Formula; Space group; Functional; Formation energy [eV/atom]
monoclinic W3Sr5O14; #9; ML-DFT-r2SCAN; -2.92